# Output of a DFT surrogate for materials that may not exist

When cubic HfV$_2$O$_7$ (Pa$\bar{3}$) is calculated with ML-HSE06, the ion-clamped dielectric constant is 3.47.
When trigonal Zr$_5$Nb$_3$N$_3$ (P3m1) is calculated with ML-r²SCAN, the ρ(300 K) is 69 μΩ cm.